# Estimates from a network trained on simulations for real and hypothetical materials

When a missing K atom ($\mathrm{V_{K}}$) in orthorhombic KCd$_{2}$GaS$_{4}$ (potassium cadmium gallium sulfide) (Pmn2$_{1}$) (at the allowed chemical potentials that minimize its formation energy) is calculated with ML-r2SCAN with HSE06 band edges (remark: further charges may be stable), the defect formation energy with E$_{F}$ halfway between the VBM and CBM is 0.6 eV. When a H interstitial ($\mathrm{H_{i}}$) in orthorhombic Cu3 P1 Se4 (Pmn2$_{1}$) is calculated with an ML model of the study of a defect (r2SCAN, against HSE06's band edges) (remark: further charges may be stable), the ΔE$_{f}$ of the defect at midgap under optimal growth conditions for its formation is 1.7 eV. When Rh on C's site in C8H5N5 (P-1) is calculated with an ML model of the study of a defect (r2SCAN, against HSE06's band edges, with one trapped carrier's self-interaction removed) (remark: further charges may be stable), the ΔE$_{f}$ of the defect at midgap under optimal growth conditions for its formation is 3.4 eV. When an O atom occupying a P lattice site ($\mathrm{O_{P}}$) in orthorhombic ordered InAs$_{0.25}$P$_{0.75}$ (Amm2) (at the allowed chemical potentials that minimize its formation energy) is calculated with ML-r2SCAN+rVV10 with HSE06 band edges (remark: further charges may be stable), the defect formation energy with E$_{F}$ halfway between the VBM and CBM is 1.5 eV. We ran ML-r2SCAN with HSE06 band edges on an As atom occupying a S lattice site ($\mathrm{As_{S}}$) in hexagonal BeS (beryllium sulfide) (P6$_{3}$mc) (at the allowed chemical potentials that minimize its formation energy) (remark: further charges may be stable) and found that its defect formation energy with E$_{F}$ halfway between the VBM and CBM is 0.8 eV. We ran an ML model of the study of a defect (r2SCAN+rVV10, against HSE06's band edges) on a Se atom occupying an As lattice site ($\mathrm{Se_{As}}$) in triclinic As2 O5 S5 Sb2 (P1) (remark: further charges may be stable) and found that its ΔE$_{f}$ of the defect at midgap under optimal growth conditions for its formation is 1.8 eV. We ran an ML model of the study of a defect (r2SCAN+rVV10, against HSE06's band edges) on an Ag interstitial ($\mathrm{Ag_{i}}$) in cubic ordered In$_{0.75}$Ga$_{0.25}$Sb (P$\bar{4}$3m) (remark: further charges may be stable) and found that its ΔE$_{f}$ of the defect at midgap under optimal growth conditions for its formation is 0.8 eV. We ran ML-r2SCAN with HSE06 band edges on F on Se's site in Cu2ZnSiSe4 (Pmn21) (in the growth that favours it most) (remark: further charges may be stable) and found that its defect formation energy with E$_{F}$ halfway between the VBM and CBM is 1.9 eV. When Te vacancy in Ag3TaTe4 (I-42m) (in the growth that favours it most) is calculated with ML-r2SCAN with HSE06 band edges (remark: further charges may be stable), the defect formation energy with E$_{F}$ halfway between the VBM and CBM is 2.4 eV. When a Ni interstitial ($\mathrm{Ni_{i}}$) in tetragonal Ho1 O1 P1 Zn1 (P4/nmm) is calculated with an ML model of the study of a defect (r2SCAN, against HSE06's band edges) (remark: further charges may be stable), the ΔE$_{f}$ of the defect at midgap under optimal growth conditions for its formation is 2.0 eV. When a Nd atom occupying a Ga lattice site ($\mathrm{Nd_{Ga}}$) in Rh2O3(II)-type Ga$_{2}$O$_{3}$ (at the allowed chemical potentials that minimize its formation energy) is calculated with ML-r2SCAN with HSE06 band edges (remark: further charges may be stable), the defect formation energy with E$_{F}$ halfway between the VBM and CBM is 3.0 eV. We ran an ML model of the study of a defect (r2SCAN, against HSE06's band edges, with one trapped carrier's self-interaction removed) on a Mg interstitial ($\mathrm{Mg_{i}}$) in triclinic Sr$_{2}$Y$_{2}$O$_{5}$ (strontium yttrium oxide) (P$\bar{1}$) (remark: further charges may be stable) and found that its ΔE$_{f}$ of the defect at midgap under optimal growth conditions for its formation is -0.4 eV.